## ScIn2CON [P43212], at 300 K
ML-r²SCAN results
100 × τ_4ph⁻¹/τ_total⁻¹ for heat-carrying modes: 5.00

## barium indium oxide (Ba2In2O5) [Pbca, orthorhombic], at 300 K
ML-r²SCAN results
100 × τ_4ph⁻¹/τ_total⁻¹ for heat-carrying modes: 9.4